Neural-network predictions for known or invented materials (not calculations):

- FeY2O4 (P3121, trigonal): ML-r2SCAN meta-GGA predicted VBM–CBM gap 0.9 eV
- a-Si0.54Al0.46OxNy (N/(N+O) = 0.55): ML-r2SCAN with HSE06's shift (remark: a learned potential made the glass; this method failed a lab check) predicted optical band gap Eg from the Tauc plot 5.0 eV
- Ti6Ru7Pd (R-3), (21-31) surface: ML-r2SCAN meta-GGA surface formation energy 2.8 J/m^2
- Ba2La2O5 (R-3, rhombohedral): ML-r2SCAN meta-GGA electron effective mass m* 0.8 m_0
- YSc3O6 (Ia-3, cubic): ML-r2SCAN meta-GGA mh 3.1 m_0
- Bi2Mg8Te5 (I-4m2, tetragonal): ML-HSE06 hybrid DFT electronic contribution to the dielectric constant 6.6
- a-Si0.68Al0.15Ti0.12P0.05O1.95: ML-r2SCAN+rVV10 (remark: a learned potential made the glass) density (d) 2.4 g cm⁻³
- C12H16O3 (C2/m, monoclinic): ML-GW (G0W0@r2SCAN) predicted VBM–CBM gap 6.3 eV
- Li2CaAs (R3m), Zn on Li's site: ML-HSE06 hybrid DFT (remark: further charges may be stable) transition level ε(+/0) measured from the VBM 0.7 eV
- SrPtIn2 (P4/mmm, tetragonal): ML-DFT-LDA bulk elastic modulus 68 GPa
- a-Zr0.48Nb0.38La0.14O2.12: ML-r2SCAN+rVV10 (remark: a learned potential made the glass) ΔEf -3.4 eV per atom
- MnLa2(NO4)3 (P-1, triclinic): ML-HSE06 hybrid DFT predicted VBM–CBM gap 3.4 eV
- a-Al0.39Zn0.27In0.2Mg0.14O1.295: ML-r2SCAN+rVV10 (remark: a learned potential made the glass) Young's modulus of elasticity 115 GPa
- Cr3Tl/HfO2 stack: ML-r2SCAN meta-GGA (remark: a learned potential made the glass; this method failed a lab check) eWF 4.0 eV
- MnNi4Ge6 (I-42m, tetragonal): ML-r2SCAN meta-GGA predicted VBM–CBM gap 0.0 eV
- MgNiSeS (Pna21), (110) surface: ML-r2SCAN meta-GGA ionisation energy 5.6 eV
- monolayer SnSe on a Sb(0001) electrode: ML-r2SCAN+rVV10 with HSE06 band edges (remark: this method failed a lab check) Schottky barrier to the conduction band 0.9 eV
- bilayer CrAg2Se4: ML-r2SCAN+rVV10 (remark: this method failed a lab check) W_sep 0.35 J/m^2
- interface of Al0.75Ga0.25P with Si0.84375Ge0.15625, strained to Ge (001): ML-HSE06 with spin–orbit coupling (remark: this method failed a lab check) electron barrier from Al0.75Ga0.25P into Si0.84375Ge0.15625 -0.3 eV
- amorphous Si96Ca4 oxynitride with 52% N: ML-r2SCAN+rVV10 (remark: a learned potential made the glass) Young's modulus of elasticity 161 GPa
- Li11ZrSb5 (Cm, monoclinic), aluminum substitutional on zirconium: ML-r2SCAN with HSE06 band edges (remark: further charges may be stable) acceptor ionization energy (0/−) 0.0 eV
- Au3Sn2Sb (P63/mmc): ML-HSE06 hybrid DFT predicted VBM–CBM gap 0.0 eV
- (021)-oriented Rb4V2O7 surface (C2/m, monoclinic): an ML model of the study of adsorption in HSE06 (starting from r2SCAN's structures) E_ads of OH (HSE06) 1.9 eV
- PbN2S2 (P212121, orthorhombic): ML-r2SCAN+rVV10 shear elastic modulus 10 GPa
- RbSmSe2 (R-3m), Fe on Sm's site: ML-HSE06 hybrid DFT (remark: further charges may be stable; 4f levels left out) acceptor ionization energy (0/−) 1.1 eV
- film of Ba2ZrO4(001) [I4/mmm] on BiOF(001) [P4/nmm]: ML-r2SCAN+rVV10 with HSE06 band edges hole barrier from Ba2ZrO4 into BiOF 1.4 eV
- interface of InAs0.0625P0.9375 with AlSb, strained to InP (001): ML-HSE06 with spin–orbit coupling (remark: this method failed a lab check) hole barrier from InAs0.0625P0.9375 into AlSb -0.9 eV
- Y2CoRu (Immm, orthorhombic): ML-r2SCAN meta-GGA bulk elastic modulus 86 GPa
- In2AlP3 (I-4m2, tetragonal): ML-r2SCAN+rVV10 mh 0.5 m_0
- bilayer Ga2Ge2O5(OH)4: ML-r2SCAN+rVV10 (remark: this method failed a lab check) W_sep 0.42 J/m^2
- interface of CdSe with CdS0.5Se0.5, strained to GaSb (001): ML-HSE06 with spin–orbit coupling (remark: this method failed a lab check) electron barrier from CdSe into CdS0.5Se0.5 0.1 eV
- (001)-oriented Sr3Sn2 surface (P43212, tetragonal), from the bulk band edges: ML-HSE06 hybrid DFT ionisation energy 2.8 eV